Surrogate-model predictions for known or invented materials (not first-principles results).

crystal & space group & case & theory & result \\
\hline
(121) PdZn4 surface & No. 87 & - & ML-DFT (r2SCAN) & adsorption energy of OH by r2SCAN -0.29 eV \\
(010) MgBeTe2 surface & No. 33 & - & ML-RPBE & adsorption energy of H by RPBE 1.42 eV \\
KFeSi & P4/nmm & (102) surface & ML-DFT (r2SCAN) & adsorption energy of OH by r2SCAN -1.38 eV \\
(001) Ni7InAs2 surface & No. 139 & - & ML-RPBE & adsorption energy of O by RPBE 0.53 eV \\
(0001) Ni3Pt surface & No. 194 & - & an ML model of the study of adsorption in HSE06+D4 (starting from r2SCAN's structures) & adsorption energy of CO by HSE06+D4 -1.89 eV \\
(110) Ag3Al surface & No. 225 & - & ML-DFT (r2SCAN) & adsorption energy of NH3 by r2SCAN -0.76 eV \\
(100) RhCo6Zn3 surface & No. 11 & - & ML-RPBE & adsorption energy of OH by RPBE -0.10 eV \\
(10-13) KNi2Ga9 surface & No. 189 & - & an ML model of the study of adsorption in HSE06+D4 (starting from r2SCAN's structures) & adsorption energy of COOH by HSE06+D4 -1.35 eV \\
(102) CdIn2SnAs4 surface & No. 121 & - & ML-RPBE & adsorption energy of O by RPBE 1.13 eV \\
(10-10) V2InC surface & No. 194 & - & an ML model of the study of adsorption in HSE06 (starting from r2SCAN+rVV10's structures) & adsorption energy of CO by HSE06 -1.50 eV \\
(100) Ti4N surface & No. 12 & - & an ML model of the study of adsorption in HSE06 (starting from r2SCAN's structures) & adsorption energy of H by HSE06 -1.51 eV \\
(001) Y4Cr2O surface & No. 139 & - & an ML model of the study of adsorption in HSE06+D4 (starting from r2SCAN+rVV10's structures) & adsorption energy of S by HSE06+D4 -3.80 eV \\